Machine-learning estimates, not calculations

{"formula": "monoclinic HfO2", "sg": "P21/c", "case": "H interstitial and substitutional Ni on the Hf site side by side", "xc": "ML-predicted HSE06", "binding energy of the 0 complex [eV]": 0.86}
{"formula": "silicon", "case": "As on Si's site next to interstitial Cu", "xc": "estimated HSE06", "binding energy (positive if they attract) (Fermi level at the conduction band's bottom) [eV]": 0.43}